Machine-learning estimates, not calculations

Calculations on a single Cu interstitial directly beside the Cu interstitial in monoclinic HfO2 with estimated HSE06 (remark: shallow levels aren't counted) yield a 0/-2 charge-state transition energy above the VBM of 5.13 eV.
Calculations on F occupying one C site in the first coordination shell of Cl substituting for C in 4H-SiC with ML-estimated HSE06 (remark: shallow levels aren't counted) yield a transition level above valence band (+1/0) of 2.46 eV.